{"formula": "HgMg2Se3", "sg": "Fdd2", "xc": "ML-r2SCAN", "highest piezoelectric d constant for shear deformation [pC/N]": 11.6}